* PtAu3Al8 (Pm-3m), (111) surface: ML-RPBE adsorption energy of atomic carbon at the GGA-RPBE level 3.57 eV
* Co2MnSi(111) [Fm-3m]/Li2O(111) [Fm-3m]: ML-r2SCAN+rVV10 with HSE06 band edges (remark: this method failed a lab check) Schottky barrier Φ_n 2.89 eV
* RhPb/Ga2AsSb(110) stack: ML-r2SCAN interfacial energy 0.26 J/m^2
* Co(111) [Fm-3m]/AlGaAs2(100) [P-4m2] [zincblende (110)]: ML-r2SCAN+rVV10 with HSE06 band edges (remark: this method failed a lab check) Schottky barrier Φ_n 0.67 eV
* LuCuSe2 (C2/m), Lu and Cu on each other's sites, charge: 0: ML-r2SCAN ΔE for site exchange of a nearby atom pair 3.03 eV
* V3HgPIF21 (#148): ML-HSE06 estimated bandgap energy 3.14 eV
* Pm-3m LaZn(100) on P4/nmm Ba2OTe(001): ML-r2SCAN+rVV10 with HSE06 band edges (remark: this method failed a lab check) Schottky barrier Φ_n 0.27 eV
* amorphous Al68Si24Y8 oxide: ML-r2SCAN with HSE06's shift (remark: a learned potential made the glass; this method failed a lab check) estimated band gap energy by the Tauc method 6.09 eV
* AlN(10-10) [P63mc] deposited on Bi2GeTe4(0001) [R-3m]: ML-r2SCAN+rVV10 with HSE06 band edges valence-band offset (film minus the substrate) -1.38 eV
* Rh (Fm-3m), dilute Pd solute: ML-r2SCAN enthalpy of dissolution of the solute from its elemental form 0.32 eV
* SrTm2O4 (#2): ML-r2SCAN bulk elastic modulus 129 GPa
* Ac3BSe (#62): ML-r2SCAN E_form -0.81 eV atom⁻¹